Output of a DFT surrogate for known or invented materials (not simulated directly).

crystal; space group; functional; E_surf [J/m^2]
Ta4V3WGa16 (101) surface; P222; ML-DFT (r2SCAN); 1.46
Pd31In (211) surface; Fm-3m; ML-DFT (r2SCAN); 1.77